Rough figures, taken from calculations and perturbed at random

Compound & Space group & System & Functional & Remark & Result \\
\hline
α-quartz SiO2 & - & Al on Si's site next to Sn on Si's site & approximate HSE06 & - & charge-conserving binding energy for Al_Si(-1) + Sn_Si(0) → Al_Si–Sn_Si(-1) 0.05 eV \\
diamond-cubic Ge & Fd-3m & nearest-neighbor pair of substitutional sulfur on the germanium sublattice and carbon replacing a germanium atom & approximate HSE06 & - & defect-pair binding energy for C_Ge(0) + S_Ge(+1) → C_Ge–S_Ge(+1) 0.13 eV \\
rock-salt MgO & - & nearest-neighbour configuration of B substituting for Mg and Ga on the Mg sublattice & approximate HSE06 & B_Mg–Ga_Mg(-3) has rearranged away from the named sites; the host may rearrange around B_Mg–Ga_Mg(-3); some electrons of B_Mg–Ga_Mg(-3) may be the host's own; some electrons of B_Mg(-2) may be the host's own & charge-conserving binding energy for B_Mg(-2) + Ga_Mg(-1) → B_Mg–Ga_Mg(-3) 1.36 eV \\
hafnon, HfSiO4 & - & Si_Hf substitution next to Ti at a Hf site & approximate HSE06 & - & binding energy of the complex formed via Si_Hf(0) + Ti_Hf(0) → Si_Hf–Ti_Hf(0) -0.1 eV \\